Estimated by a model fitted to DFT

the Cr3C2(001) [Pnma]/ZnAl2Te4(100) [I-4] interface was studied in ML-estimated r2SCAN+rVV10 (remark: this method failed a lab check: work of separation), where its work of separation equals 1.7 J/m^2.
Within ML-estimated r2SCAN+rVV10, P21/m NbSe3(001) on Fm-3m Pt(100) is found to have a work of separation of 2.1 J/m^2.
the Nb3Sn(111) [Pm-3n]/Ni2In3(0001) [P-3m1] interface was studied in ML-estimated r2SCAN+rVV10, where its work of separation equals 3.2 J/m^2.
the ScSb(100) [Fm-3m]/Cr(111) [Im-3m] interface was studied in ML-estimated r2SCAN+rVV10, where its work of separation equals 2.1 J/m^2.